Estimated by a model fitted to DFT

Formula; Functional; Remark; Work of separation [J/m²]
cubic SrPd2 (100)/orthorhombic YGe3 (010) junction; ML-estimated r2SCAN+rVV10; -; 2.91
rhombohedral Ba3As2O8 (01-12)/orthorhombic BaSiN2 (010) junction; ML-estimated r2SCAN+rVV10; -; 0.79
Pm-3m TbHg(110) on I4/mcm Ta5Si3(101); ML-estimated r2SCAN+rVV10; -; 2.86
cubic InP (110)/double perovskite Ca3WO6 (001) junction; ML-estimated r2SCAN+rVV10; -; 0.93
MAX-phase Ti2GaN (0001)/AlB2-type YSi2 (11-20) junction; ML-estimated r2SCAN+rVV10; -; 3.22
cubic CoGa (110)/C15 YNi2 (100) junction; ML-estimated r2SCAN+rVV10; -; 3.19
Pm-3m NdB6(111) on Pnna BiNbO4(010); ML-estimated r2SCAN+rVV10; this method failed a lab check: work of separation; 0.71
antiperovskite Ti3AlN (110)/CsCl-type TbZn (110) junction; ML-estimated r2SCAN+rVV10; -; 3.12